Predictions of a model fitted to DFT (not calculations)

Task: estimate the ML-r2SCAN+rVV10 with HSE06 band edges result for ZrGeTe$_4$(010)/CsCl(110).
Answer: valence-band edge of the film above that of the substrate 2.27 eV

Task: estimate the ML-RPBE result for a Ba$_2$GdO$_6$Ta(3 1 1) slab (Fm-3m).
Answer: H adsorption energy (RPBE) 0.52 eV